ML-r2SCAN+rVV10 predicts that monolayer WSe2 on a Pt(110) electrode has a unrelaxed work of separation of 1.38 J/m².
ML-r2SCAN+rVV10 with HSE06 band edges predicts that monoclinic MoO2(10-1) deposited on cubic ZnS(100) (remark: this method failed a lab check) has an electron barrier of 2.30 eV.
ML-r2SCAN meta-GGA gives a neutral Ge-site vacancy in NiCo8VMn2Ge4 [Pmm2] (Ge-rich chemical potentials) a formation energy of 2.01 eV.
ML-DD-RSH-CAM predicts that a Li interstitial defect in copper tungsten sulfide [I-42m] (remark: further charges may be stable) has a transition level above valence band (+1/0) of 2.16 eV.
ML-r2SCAN meta-GGA gives a neutral Cu-site vacancy in CuUSb2 [P63/m] (Cu-rich chemical potentials) a formation energy of 0.41 eV.
ML-r2SCAN+U+rVV10 predicts that Si2Ni6GeO15 [P-4m2] has a predicted band gap of 0.15 eV.
ML-HSE06 hybrid DFT gives ScSeS [P21/m] a predicted band gap of 0.74 eV.
ML-r2SCAN meta-GGA gives AcK2F5 [Cmcm] a static dielectric constant of 6.9.
ML-HSE06 hybrid DFT predicts that Cs6BSb3 [P21/m] has a predicted band gap of 1.33 eV.
ML-r2SCAN meta-GGA gives Hf at infinite dilution in elemental rhodium [P63/mmc] a heat of solution from its element of -2.61 eV.
ML-r2SCAN meta-GGA predicts that Tc4Ti3U [Pmmm] has a bulk modulus of 199 GPa.
ML-HSE06 with spin–orbit coupling gives the MgSe/In0.1875Al0.3125Ga0.5As0.375Sb0.625 heterojunction (substrate: InAs(001)) (remark: this method failed a lab check) an electron barrier from the first layer into the second of -0.34 eV.
ML-r2SCAN meta-GGA gives C14H18O3 [C2] an electron effective mass of 7.7 m_e.
ML-r2SCAN meta-GGA predicts that Sn in Ag at 700 K has a free energy of segregation to grain boundaries of -0.14 eV.
ML-r2SCAN+rVV10 predicts that SiO2(100) [P41212] deposited on tetragonal PbTiO3(100) (remark: this method failed a lab check) has a work of separation of 2.53 J/m².
ML-r2SCAN meta-GGA predicts that Au2VAg2 [I4/mmm] has a bulk modulus of 123 GPa.
ML-r2SCAN meta-GGA gives Ru8Al5Ta15Hf12 [Cmce] a predicted band gap of 0.00 eV.
ML-HSE06 with spin–orbit coupling predicts that the Al0.5625Ga0.4375As0.5Sb0.5/In0.375Ga0.625As0.5Sb0.5 heterojunction (substrate: InP(110)) (remark: this method failed a lab check) has an electron barrier from the first layer into the second of -0.60 eV.
ML-r2SCAN meta-GGA predicts that ZnCaOSe [P63mc] has a hole mass of 0.85 m_e.
ML-r2SCAN meta-GGA gives Rh3PdAl12Th8 [P63/mmc] a predicted band gap of 0.00 eV.
ML-r2SCAN meta-GGA predicts that the (112) surface of CaFeSiB3 [I4/mmm] has a work function of 3.82 eV.
an ML model of a dielectric-dependent hybrid with spin–orbit coupling gives β-Al0.25In0.5Ga1.25O3/β-Al0.25Ga1.75O3 on β-In0.25Ga1.75O3(−201) (remark: this method failed a lab check) an electron barrier from the first layer into the second of 0.10 eV.
ML-r2SCAN meta-GGA predicts that melt-quenched amorphous Sr0.63Ta0.25Si0.12O1.5 (remark: a learned potential made the glass) has a formation energy of -3.16 eV/atom.
ML-r2SCAN meta-GGA gives one indium and one potassium atom with their lattice sites swapped in potassium tetrafluoroindate [C2/c] (charge: 0) an energy to exchange two nearby atoms of 2.35 eV.